Learned estimates of DFT results for known or invented materials (not calculations):

With ML-r²SCAN, we obtain for Ba5Pt2Ge (space group No. 140) an estimated band gap of 0.00 eV.
Calculations on amorphous germanium-silicon-tellurium-selenium (7 at.% Ge, 4 at.% Si, 74 at.% Te and 15 at.% Se) with an ML model of a learned potential yield a density of 5.25 g/cm³.
With ML-r²SCAN, we obtain for the (110) surface of W5RuIr6 (space group Immm) a surface energy of 3.31 J/m².
Calculations on Zr4TiSnO12 (space group No. 4) with ML-r²SCAN yield an estimated band gap of 3.55 eV.
Calculations on Sc7Al2SiSb2 (space group No. 186) with ML-r²SCAN yield a plasma frequency of 1.55 eV.
With ML-HSE, we obtain for Lu3CuGeSe7 (space group No. 173) an estimated band gap of 1.99 eV.
Calculations on the (1-12) facet of Be3Nb4Ag2Sn3Bi6O29 (space group No. 2) with ML-r2SCAN+rVV10 yield a surface energy of 1.07 J/m².
Calculations on Sc2AgGa3 (space group No. 216) with ML-r²SCAN yield a plasma frequency of 3.07 eV.